Estimated by a model fitted to DFT

Calculations on rhombohedral Al₂O₃(0001) covered by tetragonal Mn₂Au(110) with surrogate r2SCAN+rVV10 (remark: this method failed a lab check: work of separation) yield a work of separation of 1.51 J/m².